Crystal, Method, Remark, Total dielectric constant (electronic + ionic)
a-Ga36Ge37Se27 (at.%), ML-r2SCAN, a learned potential made the glass, 17.6
a-(TiO2)0.61(SiO2)0.25(HfO2)0.14, ML-r2SCAN, a learned potential made the glass, 16.8
amorphous Te73Hf22Sc5 oxide, ML-r2SCAN, a learned potential made the glass, 18.1
a-(SiO2)0.667(Y2O3)0.333, ML-r2SCAN, a learned potential made the glass, 10.8
amorphous Se51Ta49 oxynitride with 50% N, ML-r2SCAN, a learned potential made the glass, 19.3
non-crystalline Zn0.47Ti0.43P0.1O1.58, ML-r2SCAN, a learned potential made the glass, 18.4
a-H52Si28N20 (mass density 1.970 g cm⁻³), ML-r2SCAN, a learned potential made the glass, 5.61
a-(Al2O3)0.464(B2O3)0.321(SrO)0.214, ML-r2SCAN, a learned potential made the glass, 7.05
non-crystalline Sn0.49Zn0.22Al0.2In0.09O1.635, ML-r2SCAN, a learned potential made the glass, 13.7
amorphous Hf33La30Al30Si7 oxide, ML-r2SCAN, a learned potential made the glass, 16.7
amorphous C63Zr26Ta11 oxide, ML-r2SCAN, a learned potential made the glass, 9.5
amorphous Hf60Zr26Al14 oxide, ML-r2SCAN, a learned potential made the glass, 19.1
a-Zr21Te24Se55 (at.%), ML-r2SCAN, a learned potential made the glass, 20.9
a-(GeO2)0.763(SiO2)0.161(Ga2O3)0.075, ML-r2SCAN, a learned potential made the glass, 5.86
a-Zr0.83La0.17O0.784N0.754, ML-r2SCAN, a learned potential made the glass, 28.9
"a-Al2O3–Ga2O3 (94 mol% Al2O3, 6 mol% Ga2O3)", ML-r2SCAN, a learned potential made the glass, 8.7
a-Sb34Se58S8 (at.%), ML-r2SCAN, a learned potential made the glass, 26.2
a-Si0.52Nb0.48O0.65N1.06, ML-r2SCAN, a learned potential made the glass, 16.3
non-crystalline Sn0.36Al0.34Zn0.3O1.53, ML-r2SCAN, a learned potential made the glass, 12.4
a-(SiO2)0.667(B2O3)0.24(P2O5)0.093, ML-r2SCAN, a learned potential made the glass, 3.82
a-(Ta2O5)0.402(Al2O3)0.308(HfO2)0.291, ML-r2SCAN, a learned potential made the glass, 14.3
a-(SnO2)0.485(Al2O3)0.212(SiO2)0.17(ZnO)0.133, ML-r2SCAN, a learned potential made the glass, 10.9
a-(Nb2O5)0.575(TiO2)0.425, ML-r2SCAN, a learned potential made the glass, 26.3
a-(Ta2O5)0.852(TeO2)0.148, ML-r2SCAN, a learned potential made the glass, 19.5